Crystal	Space group	Theory	Remark	Highest optical phonon frequency at Γ [cm⁻¹]
Na2BiF5	Cmcm	ML-r2SCAN	without LO-TO splitting	469